## FeGa2O3(OH) (No. 11)
ML-r²SCAN+D4 results
bulk modulus: 153 GPa

## Sr3Zn3Fe3Ni4 (No. 166)
ML-r2SCAN results
modulus of rigidity: 30.9 GPa

## Sr3Ta2Ti3O14 (No. 2)
ML-r2SCAN results
total (electronic + ionic) dielectric constant: 70

## YZr2Ni3InBi2 (No. 44), temperature: 300
ML-r²SCAN+rVV10 results
isotropic average of the lattice thermal conductivity tensor at room temperature without isotopic disorder (phonon Boltzmann equation, r2SCAN meta-GGA): 7.4 W/(m·K)

## cubic Sc2O3(100) deposited on cubic SrO(100), fit 2
ML-r²SCAN+rVV10 results
remark: this method failed a lab check
work of separation per unit area: 1.38 J/m²

## lithium triborate (LiB3O5) (No. 33)
ML-r²SCANh results
electronic part of the relative permittivity (εel): 2.51

## CaCr3(CO3)4 (No. 155)
ML-r²SCAN+U results
remark: without LO-TO splitting
top zone-centre optical mode: 1553 cm⁻¹

## spinel Dy2CdS4, vacancy-mediated Dy self-diffusion, ion charge: 1, path: the easiest
ML-HSE06 on a learned potential's paths results
migration energy barrier: 1.38 eV

## FeReF6 (No. 12)
ML-HSE06 results
electronic part of the relative permittivity (εel): 2.39

## Ca2MgO3 (P-3m1), Y on Ca's site
an ML model of the study of a defect (r²SCAN, against HSE06's band edges, with one trapped carrier's self-interaction removed) results
remark: further charges may be stable
defect formation enthalpy at mid-gap EF under the growth conditions most favourable to the defect: -1.27 eV

## KNbO3/Ca0.5Sr0.5SnO3 heterostructure, (001) orientation, at the in-plane lattice constant of SrTiO3
an ML model of a dielectric-dependent hybrid + spin-orbit coupling results
remark: this method failed a lab check
Ec(Sr0.5Ca0.5SnO3) - Ec(KNbO3): 1.41 eV

## La2CrO6 (No. 2), (001) slab
ML-r2SCAN results
VBM depth below vacuum: 6.55 eV

## melt-quenched amorphous 79Al2O3-13Y2O3-8La2O3 (mol%)
ML-r²SCAN+rVV10 results
remark: a learned potential made the glass
density: 3.79 g/cm³

## LaInPb2Au (No. 8)
ML-r2SCAN results
bulk modulus: 58 GPa

## KTaO3/Pb0.5Sr0.5SnO3 heterostructure, (001) orientation, at the in-plane lattice constant of LaScO3
an ML model of a dielectric-dependent hybrid + spin-orbit coupling results
remark: this method failed a lab check
Ec(Sr0.5Pb0.5SnO3) - Ec(KTaO3): 0.11 eV

## melt-quenched amorphous Al0.62Si0.38O1.048N0.428
an ML model of a learned potential results
density: 2.83 g/cm³

## AgHgSb3 (P-62m)
ML-r²SCAN, quasi-harmonic to first order results
r2SCAN-calculated average linear thermal expansivity at room temperature: 18.2 ×10⁻⁶ K⁻¹

## Mo(110) on a WSi2(110) substrate
ML-r²SCAN+rVV10 results
remark: this method failed a lab check
interface separation energy: 5.01 J/m²

## melt-quenched amorphous S26Bi19Se55
ML-r²SCAN+rVV10 results
remark: a learned potential made the glass
formation energy per atom: -0.05 eV atom⁻¹

## La3GaO6 (No. 36), N_{O}
ML-HSE06 results
remark: further charges may be stable
(0/-) charge transition level above the VBM: 2.30 eV

## orthorhombic Pt3Ge2(100)/monoclinic PbTi3O7(001) stack
ML-r²SCAN+rVV10 with HSE06 band edges results
remark: this method failed a lab check
ΦBn: 1.03 eV

## interface between crystalline Hf3TaN4 and HfO2
ML-r2SCAN results
remark: a learned potential made the glass
work of adhesion Wad for rigid separation: 1.41 J/m²

## amorphous Al46Y30Cr24 oxide
ML-r2SCAN results
remark: a learned potential made the glass
static k value: 13.5

## Dy5SiS5 (C2/m)
ML-r2SCAN results
remark: 4f levels left out
predicted band gap: 0.00 eV

## CoSi on α-Ga2O3(0001)
ML-r2SCAN results
interfacial energy γ: 0.71 J/m²

## Mg5Si2S7 (No. 5)
ML-r2SCAN results
heat of formation: -1.27 eV atom⁻¹

## InSnSe (No. 166), T/K = 300
ML-r²SCAN+rVV10 results
monoisotopic lattice thermal conductivity: 4.6 W/(m·K)

## Ga2SrCl8 (No. 15), (100) slab
ML-r²SCAN+rVV10 results
VBM depth below vacuum: 8.34 eV

## Ag23O12 (No. 2)
ML-r2SCAN results
bulk modulus: 81 GPa

## amorphous SiO2/HfO2 gate stack with 3.6×10¹⁴ cations/cm² in its 50% P–50% Li oxide dipole layer
ML-r2SCAN results
remark: a learned potential made the glass; this method failed a lab check; the HfO2 is largely crystalline
Vth shift: -0.745 V

## NaCu2Ga3 (No. 63)
ML-r2SCAN results
ħω_p: 3.93 eV

## PbZr0.25Hf0.75O3/BaSnO3 on BaSnO3(001)
an ML model of a dielectric-dependent hybrid + spin-orbit coupling results
remark: this method failed a lab check
Ev(PbZr0.25Hf0.75O3) - Ev(BaSnO3): 1.21 eV